Machine-learning estimates, not calculations

## bct In(101)/hexagonal ScAl3C3(10-12) junction
ML-predicted r2SCAN+rVV10 results
remark: this method failed a lab check: work of separation
work of separation: 1.7 J/m²

## TaN(10-10) (P-6m2)/orthorhombic GeSe(100) junction
ML-predicted r2SCAN+rVV10 results
remark: this method failed a lab check: work of separation
work of separation: 0.6 J/m²

## Pm-3m LiTl(100) on P42/mnm RuIn3(101)
ML-predicted r2SCAN+rVV10 results
remark: this method failed a lab check: work of separation
work of separation: 1.5 J/m²

## cubic Ti2C(100)/hexagonal AlB2(10-11) junction
ML-predicted r2SCAN+rVV10 results
work of separation: 3.1 J/m²

## cubic AcH2(110)/hexagonal Pt2Si3(0001) junction
ML-predicted r2SCAN+rVV10 results
work of separation: 1.8 J/m²

## Tl(0001) on BaSO4(100) (baryte structure)
ML-predicted r2SCAN+rVV10 results
remark: this method failed a lab check: a work of adhesion's change between two substrates
work of separation: 0.4 J/m²

## cubic YPt3(100)/orthorhombic CaZrO3(010) junction
ML-predicted r2SCAN+rVV10 results
remark: this method failed a lab check: work of separation
work of separation: 2.5 J/m²

## CaCu5-type YCo5(10-10)/orthorhombic PdGe(101) junction
ML-predicted r2SCAN+rVV10 results
work of separation: 3.5 J/m²

## monoclinic Lu2WO6(101)/cubic GaP(110) junction
ML-predicted r2SCAN+rVV10 results
work of separation: 0.9 J/m²

## CoAl(110)/Sr2TiO4(001) (K2NiF4 structure) interface
ML-predicted r2SCAN+rVV10 results
remark: this method failed a lab check: a work of adhesion's change between two substrates
work of separation: 0.9 J/m²

## hexagonal HfB2(10-11)/orthorhombic V2B3(010) junction
ML-predicted r2SCAN+rVV10 results
work of separation: 4.6 J/m²

## cubic LiZn(110)/2H delafossite AgAlO2(10-10) junction
ML-predicted r2SCAN+rVV10 results
remark: this method failed a lab check: work of separation
work of separation: 1.8 J/m²

## cubic TaC(100)/rhombohedral RbDyS2(11-20) junction
ML-predicted r2SCAN+rVV10 results
remark: this method failed a lab check: work of separation
work of separation: 0.9 J/m²

## cubic SrHg(100)/cubic Ir(100) junction
ML-predicted r2SCAN+rVV10 results
work of separation: 3.4 J/m²

## hexagonal YSi2(11-20)/face-centered cubic Pt(100) junction
ML-predicted r2SCAN+rVV10 results
work of separation: 4.3 J/m²

## L12 VRh3(111)/1T-PtTe2(0001) junction
ML-predicted r2SCAN+rVV10 results
work of separation: 2.1 J/m²

## cubic TbHg(110)/orthorhombic Ca2SiO4(010) junction
ML-predicted r2SCAN+rVV10 results
remark: this method failed a lab check: work of separation
work of separation: 1.5 J/m²

## tetragonal Ca4Sb2O(001)/cubic CaO(100) junction
ML-predicted r2SCAN+rVV10 results
work of separation: 0.7 J/m²

## In(101)/Ta-terminated Ta2N(10−11) (ε-Fe2N structure) interface
ML-predicted r2SCAN+rVV10 results
remark: this method has passed no lab check, and failed one on pairs that react
work of separation: 3.1 J/m²

## tetragonal CoSn2(110)/ε-ZnO2H2(001) junction
ML-predicted r2SCAN+rVV10 results
remark: this method failed a lab check: work of separation
work of separation: 0.9 J/m²

## face-centered cubic Th(111)/rhombohedral CuAlO2(01-12) junction
ML-predicted r2SCAN+rVV10 results
remark: this method failed a lab check: work of separation
work of separation: 1.8 J/m²

## hexagonal Mg(10-10)/cubic ZrB12(111) junction
ML-predicted r2SCAN+rVV10 results
work of separation: 4 J/m²

## orthorhombic IrGe(101)/hexagonal LaSeF(0001) junction
ML-predicted r2SCAN+rVV10 results
remark: this method failed a lab check: work of separation
work of separation: 0.9 J/m²

## CsCl-type TiRe(100)/trigonal Zr5Te6(10-11) junction
ML-predicted r2SCAN+rVV10 results
work of separation: 2.7 J/m²

## cubic Xe(111)/hexagonal K3P(10-10) junction
ML-predicted r2SCAN+rVV10 results
work of separation: 0.2 J/m²

## Cmcm HfGe2(001) on Cmcm ZrGe2(001)
ML-predicted r2SCAN+rVV10 results
work of separation: 3 J/m²

## Au(111)/Sn-terminated SrSnO3(010) (orthorhombic perovskite structure) interface
ML-predicted r2SCAN+rVV10 results
remark: this method failed a lab check: a work of adhesion's change between two substrates
work of separation: 1 J/m²

## Sn(100)/MoB(112) (α-MoB structure) interface
ML-predicted r2SCAN+rVV10 results
remark: this method has passed no lab check, and failed one on pairs that react
work of separation: 1.9 J/m²

## B1 TbTe(100)/tetragonal BAsO4(100) junction
ML-predicted r2SCAN+rVV10 results
remark: this method failed a lab check: work of separation
work of separation: 1.4 J/m²

## face-centered cubic Pt(111)/rhombohedral AlF3(10-11) junction
ML-predicted r2SCAN+rVV10 results
remark: this method failed a lab check: work of separation
work of separation: 0.4 J/m²

## Im-3m Cs(110) on P63/mmc Dy(0001)
ML-predicted r2SCAN+rVV10 results
work of separation: 0.5 J/m²

## orthorhombic Cu3Ge(001)/tetragonal BaNb4O6(001) junction
ML-predicted r2SCAN+rVV10 results
work of separation: 1.3 J/m²